A fitted model's guesses for real and hypothetical materials (not calculations)

Task: estimate the ML-DFT-HSE06 result for As3 O9 Sc1 (P1).
Answer: predicted electronic band gap 5.45 eV

Task: estimate the ML-DFT-HSE06 result for Br3 Cl3 La1 Y1 (P3̄1m).
Answer: predicted electronic band gap 5.29 eV

Q: What does ML-DFT-HSE06 give for CrTaO4 (P21/c)?
A: The predicted electronic band gap is 3.47 eV.

Task: estimate the ML-DFT-HSE06 result for CaGaScSe4 (P4/nbm).
Answer: predicted electronic band gap 1.56 eV

Task: estimate the ML-DFT-HSE06 result for Ba2MnTeO6 (Fm-3m).
Answer: predicted electronic band gap 2.42 eV

Task: estimate the ML-DFT-HSE06 result for Al9 As8 Bi3 S8 Te13 (Pmc2₁).
Answer: predicted electronic band gap 1.14 eV

Task: estimate the ML-DFT-HSE06 result for Ac1 F5 K2 (Cmcm).
Answer: predicted electronic band gap 7.86 eV

Task: estimate the ML-DFT-HSE06 result for Mo1 Ta7 (Cmmm).
Answer: predicted electronic band gap 0.00 eV

Task: estimate the ML-DFT-HSE06 result for Cs3 K1 N4 Te2 (R3̄m).
Answer: predicted electronic band gap 2.68 eV

Q: What does ML-DFT-HSE06 give for Mg2 O5 W1 (C2/m)?
A: The predicted electronic band gap is 5.09 eV.

Task: estimate the ML-DFT-HSE06 result for Au3 Ba2 Ga1 Sn4 (I4̄).
Answer: predicted electronic band gap 0.00 eV

Q: What does ML-DFT-HSE06 give for Cs2AgSbF6 (Fm-3m)?
A: The predicted electronic band gap is 3.60 eV.

Task: estimate the ML-DFT-HSE06 result for CaNiTi2O6 (P4/mmm).
Answer: predicted electronic band gap 3.03 eV

Task: estimate the ML-DFT-HSE06 result for Cr2 Li2 O7 (Pnma).
Answer: predicted electronic band gap 3.85 eV

Q: What does ML-DFT-HSE06 give for Mo1 O1 Se9 Ta4 (R3m)?
A: The predicted electronic band gap is 0.00 eV.

Task: estimate the ML-DFT-HSE06 result for BaCe2NpN5 (Immm).
Answer: predicted electronic band gap 1.61 eV